Estimates, from a fitted model

Columns: ML-estimated melting point [K]; ML-estimated formation enthalpy [eV/atom]; ML-estimated Debye temperature [kelvin]
SrMn = 1100, 0.07, 180
K3Tl2Cl9 = 610, -1.48, 140
LiBr0.25I0.75 = 760, -1.50, 200
Co2S3 = 1300, -0.53, 450
Ag0.9Ge0.1 = 1000, 0.02, 200
GdIr3 = 2200, -0.56, 200
SbF5 = 370, -2.26, 230
Lu4Hf3Zn3O15 = 2200, -3.37, 400
cubic NdBi3 (Pm-3m, cubic) = 1200, -0.62, 140
Li8TiO6 = 1400, -2.39, 780
hexagonal DyV2Ru3 (P6/mmm, hexagonal) = 1900, -0.32, 320
MnFeCu = 1300, 0.03, 370
monoclinic ClF (P21/c, monoclinic) = 180, -0.50, 170
Rb2BeCl4 = 760, -2.12, 180
MgSrSiO4 = 2000, -3.34, 540
EuZnGeSe4 = 1200, -1.09, 210
Sr3WS6 = 1600, -1.65, 240
Br3Re = 580, -0.52, 120
RhAgS2 (R-3m) = 1400, -0.40, 230
MnAgSb = 1000, -0.08, 190
Ni2GeP4O14 = 1400, -2.17, 570
Tb2CaS4 = 1900, -2.38, 290
Pt9Ru = 1800, 0.03, 240
Sr2Ti2MgO7 = 2000, -3.37, 560